According to ML-r2SCAN+rVV10 with HSE06 band edges, InP(100) [F4̄3m] with a ZnTe(110) [F4̄3m] overlayer has a valence-band edge of the film above that of the substrate of 0.34 eV.
According to ML-r2SCAN+rVV10 with HSE06 band edges, R-3c ZnCO3(10-14) on Fdd2 Ag2O3(110) has a valence-band edge of the film above that of the substrate of -0.20 eV.
According to ML-r2SCAN+rVV10 with HSE06 band edges, Al₂O₃(011̄2) [R3̄c] with a RbTmS₂(0001) [R3̄m] overlayer, coincidence cell 2 (remark: 4f levels left out) has a valence-band edge of the film above that of the substrate of 5.85 eV.
At the ML-r2SCAN+rVV10 with HSE06 band edges level, InSe(0001) [P6₃/mmc] with a Cu₂S(102) [P4₃2₁2] overlayer shows a valence-band edge of the film above that of the substrate of 0.48 eV.
At the ML-r2SCAN+rVV10 with HSE06 band edges level, P-3m1 SnS2(0001) on F-43m GaN(110) shows a valence-band edge of the film above that of the substrate of -0.85 eV.
According to ML-r2SCAN+rVV10 with HSE06 band edges, Ag₂SiS₃(001) [P2₁/c] with a FeF₂(110) [P4₂/mnm] overlayer has a valence-band edge of the film above that of the substrate of 0.10 eV.
At the ML-r2SCAN+rVV10 with HSE06 band edges level, PbTe(100) [Fm3̄m] with a TiS₂(0001) [P3̄m1] overlayer shows a valence-band edge of the film above that of the substrate of -0.45 eV.
According to ML-r2SCAN+rVV10 with HSE06 band edges, GeS(100) [Pnma] with an AgAlTe₂(101) [I4̄2d] overlayer has a valence-band edge of the film above that of the substrate of -0.12 eV.